monoclinic (AlO)₂F₄·3H₂O [C2/c] / ML-r2SCAN+U+rVV10 and HSE06 / ε_inf 2.11
InNb3O9 [P63] / ML-hybrid DFT (HSE06) / ε_inf 4.10
orthorhombic YPS₃ [Ama2] / ML-r2SCAN and r2SCAN+rVV10 / ε_inf 5.07
orthorhombic V₃FeSi₃Bi₂O₁₈ [Immm] / ML-DFT (r2SCAN) / high-frequency dielectric constant ε∞ (r2SCAN) 5.16
orthorhombic Mn₃Sr₄O₁₀ [Cmce] / ML-hybrid DFT (HSE06) / ε_inf 4.58
trigonal PtCdSeO₆ [P3̄1c] / ML-hybrid DFT (HSE06) / ε_inf 4.74
monoclinic LuFrF₄ [P2₁/m] / ML-DFT (r2SCAN) / ε_inf 2.34
orthorhombic Bi₂SiO₄Te [Pbcm] / ML-DFT (r2SCAN) / high-frequency dielectric constant ε∞ (r2SCAN) 7.52
tetragonal CeK₂Fr₄AsF₁₂ [P4₂/mnm] / ML-r2SCAN and HSE06 / ε_inf 2.24
orthorhombic InCaBr₃ [Cmcm] / ML-hybrid DFT (HSE06) / ε_inf 3.95
orthorhombic VCa₂NdN₄ [Pmn2₁] / ML-hybrid DFT (HSE06) / ε_inf 5.38
orthorhombic FeLiCs₂H₆ [Ibam] / ML-hybrid DFT (HSE06) / ε_inf 3.01
Ba2ThGeO6 [Fm-3m] / ML-r2SCANh / ε_inf 4.13
triclinic Ag₃Co₃Mg₂F₁₄ [P1] / ML-hybrid DFT (HSE06) / ε_inf 2.68
tetragonal Ca₄SbPO [I4mm] / ML-DFT (r2SCAN) / ε_inf 7.03
orthorhombic Ra₃Ge₂B₆O₁₆ [Aea2] / ML-hybrid DFT (HSE06) / ε_inf 2.83